Estimated by a model fitted to DFT

surrogate r²SCAN+rVV10 gives the TaNi3(001) [Pmmn]/Pb(111) [Fm-3m] interface a work of separation W_sep of 2.63 J/m^2.

surrogate r²SCAN+rVV10 gives Immm K2PtS2(001) on P4/mmm K2PdCl4(001) a work of separation W_sep of 0.8 J/m^2.

surrogate r²SCAN+rVV10 predicts that the NbN(10-10) [P-6m2]/InNbO4(110) [P2/c] interface (remark: this method failed a lab check: work of separation) has a work of separation W_sep of 1.32 J/m^2.

surrogate r²SCAN+rVV10 gives the Ca3PN(100) [Pm-3m]/BaS3(001) [P-421m] interface a work of separation W_sep of 1.4 J/m^2.

surrogate r²SCAN+rVV10 predicts that P-1 Mg2V2O7(001) on P-31m BaSb2O6(10-11) has a work of separation W_sep of 0.92 J/m^2.

surrogate r²SCAN+rVV10 predicts that the PaIr3(110) [Pm-3m]/LaInO3(001) [Pnma] interface (remark: this method failed a lab check: work of separation) has a work of separation W_sep of 3.01 J/m^2.

surrogate r²SCAN+rVV10 predicts that the BeO(11-20) [P63mc]/Na3OCl(100) [Pm-3m] interface has a work of separation W_sep of 1.5 J/m^2.

surrogate r²SCAN+rVV10 predicts that Fm-3m ErAs(100) on Fddd TiGe2(111) has a work of separation W_sep of 1.06 J/m^2.

surrogate r²SCAN+rVV10 gives the Cs2SnCl6(111) [Fm-3m]/MgS(100) [Fm-3m] interface a work of separation W_sep of 0.24 J/m^2.

surrogate r²SCAN+rVV10 gives the Ba2Bi2O5(10-1) [P21/c]/Si3N4(10-10) [P63/m] interface a work of separation W_sep of 1.75 J/m^2.

surrogate r²SCAN+rVV10 gives the PbTiO3(110) [Pm-3m]/MgMoN2(10-12) [P63/mmc] interface a work of separation W_sep of 1.6 J/m^2.

surrogate r²SCAN+rVV10 gives Co(0001) on a LaAlO3(10−14) substrate (remark: this method failed a lab check: a work of adhesion's change between two substrates) a work of separation W_sep of 1.36 J/m^2.

surrogate r²SCAN+rVV10 predicts that the YCu5(10-10) [P6/mmm]/TiSb2(110) [I4/mcm] interface has a work of separation W_sep of 2.24 J/m^2.

surrogate r²SCAN+rVV10 predicts that the ZrO2(110) [Fm-3m]/RbIO3(11-20) [R3m] interface has a work of separation W_sep of 1.27 J/m^2.

surrogate r²SCAN+rVV10 predicts that Fdd2 Y3Ge5(001) on P21/c Pd7Se2(001) has a work of separation W_sep of 2.76 J/m^2.

surrogate r²SCAN+rVV10 gives the Cr3C(011) [Pnma]/NdHg(110) [Pm-3m] interface a work of separation W_sep of 3.19 J/m^2.